Task: estimate the ML-DFT (PBEsol) result for Co<sub>2</sub>Ga<sub>3</sub> [I4/mmm].
Answer: ρ(300 K) 11.6 μΩ-cm

Q: What does an ML model of a dielectric-dependent hybrid with spin–orbit coupling give for YScO3/CaTiO3 on K0.5Ag0.5Nb0.75Sb0.25O3(001) (remark: this method failed a lab check)?
A: The barrier height for electrons going from YScO<sub>3</sub> to CaTiO<sub>3</sub> is -2.82 eV.

Task: estimate the ML-r2SCAN+rVV10 result for Cu(100) covered by PbClF(001), coincidence cell 2 (remark: this method failed a lab check).
Answer: work of separation W<sub>sep</sub> 0.77 J m-2

Q: What does ML-r2SCAN meta-GGA give for amorphous Si-Al-La-O-N (cation ratio Si:Al:La = 63:31:6, N/(N+O) = 0.16) (remark: a learned potential made the glass)?
A: The energy of formation per atom is -2.68 eV atom⁻¹.

Task: estimate the ML-r2SCAN+U+rVV10 result for a (101)-oriented surface of Bi<sub>2</sub>MoO<sub>8</sub>Sb [Cmmm].
Answer: ionisation energy 5.59 eV

Q: What does ML-r2SCAN+rVV10 give for a (110)-oriented surface of strontium bismuth tantalate (SrBi<sub>2</sub>Ta<sub>2</sub>O<sub>9</sub>) [Cmc2<sub>1</sub>]?
A: The surface energy per unit area is 1.22 J m-2.

Task: estimate the ML-r2SCAN with HSE06's shift result for amorphous In–P–S (18 at.% In, 30 at.% P and 52 at.% S) (remark: a learned potential made the glass; this method failed a lab check).
Answer: predicted E<sub>Tauc</sub> 2.06 eV

Q: What does ML-r2SCAN+rVV10 give for Pt(111) on B-ended ZrB2(0001) (aluminium diboride structure) (remark: this method failed a lab check)?
A: The work of separation W<sub>sep</sub> is 4.68 J m-2.

Q: What does ML-r2SCAN+rVV10 give for amorphous Ge–Te–Se (13 at.% Ge, 7 at.% Te and 80 at.% Se) (remark: a learned potential made the glass)?
A: The ΔE<sub>form</sub> is -0.02 eV atom⁻¹.

Q: What does ML-HSE06 with spin–orbit coupling give for ZnO/Mg0.1875Zn0.8125O on In0.125Ga0.875N(0001) (remark: this method failed a lab check)?
A: The barrier height for electrons going from ZnO to Mg<sub>0.1875</sub>Zn<sub>0.8125</sub>O is 0.25 eV.

Task: estimate the ML-r2SCAN+rVV10 with HSE06 band edges result for Pm-3m YMg(111) on F-43m AlAs(111)A (remark: this method failed a lab check).
Answer: φ<sub>Bn</sub> 0.57 eV

Task: estimate the ML-r2SCAN+rVV10 with HSE06 band edges result for 1L-α-In<sub>2</sub>Se<sub>3</sub> (tetrahedral In down) on a Co(10-10) electrode (remark: this method failed a lab check).
Answer: φ<sub>Bn</sub> 0.20 eV

Q: What does ML-r2SCAN meta-GGA give for a (010)-oriented surface of B<sub>5</sub>W<sub>4</sub>Zr [Cmcm]?
A: The surface energy per unit area is 2.91 J m-2.

Task: estimate the ML-r2SCAN meta-GGA result for the (102) surface of LaVON [P4/nmm].
Answer: surface energy per unit area 1.04 J m-2

Q: What does ML-r2SCAN+rVV10 give for B<sub>10</sub>H<sub>12</sub>N<sub>4</sub>O<sub>4</sub> [P-1]?
A: The electron band mass is 2.64 m₀.

Q: What does ML-HSE06 with spin–orbit coupling give for AlSb/In0.9375Ga0.0625As0.9375Sb0.0625 on GaSb(001) (remark: this method failed a lab check)?
A: The barrier height for holes going from AlSb to In<sub>0.9375</sub>Ga<sub>0.0625</sub>As<sub>0.9375</sub>Sb<sub>0.0625</sub> is 0.13 eV.

Task: estimate the ML-HSE06 hybrid DFT result for CaMgN<sub>3</sub>Ta [Cmcm].
Answer: predicted band-gap energy 1.94 eV

Q: What does ML-r2SCAN meta-GGA give for a (33-1)-oriented surface of K<sub>4</sub>MgP<sub>14</sub> [C2/c] (from the bulk band edges)?
A: The ionisation energy is 4.34 eV.

Task: estimate the ML-r2SCAN+rVV10 result for amorphous Zr-Mg-O-N (cation ratio Zr:Mg = 95:5, N/(N+O) = 0.16) (remark: a learned potential made the glass).
Answer: density (d) 5.46 g/cc

Task: estimate the ML-HSE06 with spin–orbit coupling result for In0.0625Al0.9375As/AlAs0.125Sb0.875 on In0.962Ga0.038P(110) (remark: this method failed a lab check).
Answer: barrier height for holes going from In<sub>0.0625</sub>Al<sub>0.9375</sub>As to AlAs<sub>0.125</sub>Sb<sub>0.875</sub> -0.83 eV

Q: What does ML-r2SCAN meta-GGA give for H<sub>48</sub>In<sub>8</sub>K<sub>16</sub>LiNa<sub>7</sub> [Fm-3m]?
A: The electron band mass is 0.53 m₀.

Task: estimate the ML-HSE06 hybrid DFT result for Cl<sub>Se</sub> in BiGeSe<sub>4</sub> [P-1] (remark: further charges may be stable).
Answer: (+1/0) charge transition level above the VBM 1.32 eV

Task: estimate the ML-HSE06 hybrid DFT result for a (211)-oriented surface of BeCu<sub>2</sub>GeSe<sub>4</sub> [I-4] (from the bulk band edges).
Answer: ionisation energy 5.78 eV

Task: estimate the ML-r2SCAN meta-GGA result for In3GaC2Se6O22 [P21/c].
Answer: hole mass 14.4 m₀

Q: What does an ML model of a dielectric-dependent hybrid with spin–orbit coupling give for PbHf0.25Ge0.75O3/Sr0.5Pb0.5TiO3 on K0.5Ag0.5NbO3(001) (remark: this method failed a lab check)?
A: The barrier height for holes going from PbHf<sub>0.25</sub>Ge<sub>0.75</sub>O<sub>3</sub> to Sr<sub>0.5</sub>Pb<sub>0.5</sub>TiO<sub>3</sub> is -0.24 eV.

Q: What does ML-r2SCAN+rVV10 with HSE06 band edges give for Co(0001) on HfO2(110) (polar orthorhombic hafnia structure)?
A: The φ<sub>Bn</sub> is 2.76 eV.

Task: estimate the ML model of a learned potential result for amorphous Si52Ti33Sr15 oxide.
Answer: mass per unit volume 3.12 g/cc

Task: estimate the ML-r2SCAN, quasi-harmonic to first order result for YAl2Ga [Cmcm].
Answer: r²SCAN orientation-averaged coefficient of linear thermal expansion at 300 K 13.4 10⁻⁶/K

Task: estimate the ML-r2SCAN meta-GGA result for amorphous Ti–Zr–Te (51 at.% Ti, 27 at.% Zr and 22 at.% Te) (remark: a learned potential made the glass).
Answer: static dielectric constant 17.9

Q: What does ML-r2SCAN+rVV10 give for amorphous Ni55Ge37Hf8 oxide (remark: a learned potential made the glass)?
A: The Young's modulus E is 95 GPa.

Q: What does ML-r2SCAN with hybrid band edges give for an a-B<sub>2</sub>O<sub>3</sub>/3C-SiC gate stack (remark: a learned potential made the glass; this method failed a lab check)?
A: The barrier height for electrons going from 3C-SiC to B<sub>2</sub>O<sub>3</sub> is 4.24 eV.

Q: What does ML-r2SCAN meta-GGA give for F<sub>6</sub>Li<sub>2</sub>Pd [P4<sub>2</sub>/mnm] (remark: without LO-TO splitting)?
A: The highest optical phonon frequency at Γ is 634 cm^-1.